Learned estimates of DFT results for materials that may not exist.

Sc4SeS2 (space group Cmcm) by ML-DFT (r2SCAN) → ρ(300 K) 105 μΩ cm
HfPd5Zn4 (space group P4/mmm) by ML-DFT (r2SCAN) → ρ(300 K) 11.4 μΩ cm